# Neural-network predictions for materials that may not exist (not first-principles results)

We ran ML-r²SCAN+rVV10 on a TiO$_2$(110) (P4$_2$/mnm)/trigonal Si$_3$N$_4$(10$\bar{1}$0) stack and found that its interface dipole is -0.86 eV.
We ran ML-r²SCAN on tetragonal SrCa$_3$Cu$_8$Sb$_2$As$_6$ (P$\bar{4}$m2, No. 115) and found that its hydrostatic bulk modulus is 79 GPa.
We ran ML-r²SCAN on AcTiNiBi3 (I4mm) and found that its estimated band gap with spin-orbit coupling is 0.00 eV.
We ran ML-HSE06 with spin–orbit coupling on In0.9375Al0.0625As/In0.625Al0.3125Ga0.0625P on InP(001) and found that its estimated first layer's gap is 0.463 eV.
When hexagonal Ba$_3$Gd$_3$Sc$_3$GaNi$_{12}$Sn$_6$ (P6$_3$/mmc, No. 194) is calculated with ML-r²SCAN, the mean sound speed is 2.36 km/s.
When monoclinic In$_2$Ga$_3$Ir$_2$O$_6$ (Pm, No. 6) is calculated with ML-r²SCAN, the resistivity times mean free path along worst axis is 332 ×10⁻¹⁶ Ω m².
We ran ML-r²SCAN on orthorhombic Y$_2$NiRuCu$_4$ (Amm2, No. 38) and found that its wavelength (dip in reflectance) is 525 nm.
We ran ML-r²SCAN+U on cubic Cu$_3$MgSc$_4$O$_{12}$ (Im$\bar{3}$, No. 204) and found that its wavelength (dip in reflectance) is 493 nm.